{"formula": "orthorhombic In₂Pd₃Sc", "sg": "#65", "xc": "ML-r2SCAN meta-GGA", "interband ε2 at 3 eV": 11}
{"formula": "monoclinic C₇H₄I₂O₂Se", "sg": "#4", "xc": "ML-r2SCAN meta-GGA", "non-SOC r2SCAN band gap [eV]": 2.4}